{"formula": "Si0.25Ge0.75/Si0.78125Ge0.21875 on Si(110)", "xc": "ML-HSE06+SOC", "remark": "this method failed a lab check", "hole barrier from the first layer into the second [eV]": 0.57}
{"formula": "BeCu on α-Ga2O3(0001)", "xc": "ML-r2SCAN with HSE06 band edges", "remark": "this method failed a lab check", "electron barrier [eV]": 0.02}